ML-DFT (PBEsol) predicts that orthorhombic Al10Si3B17 (Cmcm, no. 63) has a shear modulus G of 113 GPa.

ML-r²SCAN+rVV10 with HSE06 band edges predicts that Ta3N5(011) with a Ni(001) overlayer has an Ec − EF at the interface of 0.31 eV.

ML-HSE06 hybrid DFT predicts that BaRa3Ge16Se15S5 (P-1) has a predicted E_gap of 1.81 eV.

ML-r²SCAN+rVV10 gives amorphous 61.1HfO2–25.7La2O3–13.2Al2O3 (mol%) (remark: a learned potential made the glass) a mass density (ρ) of 7.17 g/cm3.

ML-r²SCAN+rVV10 gives amorphous 60P2O5–40Al2O3 (mol%) (remark: a learned potential made the glass) a modulus of elasticity of 64 GPa.

ML-HSE06 hybrid DFT predicts that Ni2FeOsO6 (R3) has an ε∞ of 6.98.

ML-r²SCAN+rVV10 gives amorphous Hf0.51La0.43Zr0.06O0.255N1.02 (remark: a learned potential made the glass) an E_form of -2.11 eV atom⁻¹.

ML-r²SCAN+rVV10 predicts that amorphous 56.5ZnO–34.8SnO2–8.7Ga2O3 (mol%) (remark: a learned potential made the glass) has a mass density (ρ) of 5.99 g/cm3.

ML-r²SCAN+rVV10 predicts that monolayer SnO on NiTe2 has an unrelaxed W_sep of 0.26 J m⁻².

ML-r²SCAN+D3 gives amorphous Ga35Si8Sb4Se53 (remark: a learned potential made the glass) a predicted energy gap excluding band tails of 1.90 eV.

ML-RPBE predicts that a (001)-oriented surface of orthorhombic Sc3NiCu2 (Pmm2, no. 25) has a RPBE-calculated nitrogen adsorption energy ΔE_N* of -1.92 eV.

ML-HSE06 hybrid DFT gives triclinic KNiF6 (P-1, no. 2) a predicted E_gap of 2.76 eV.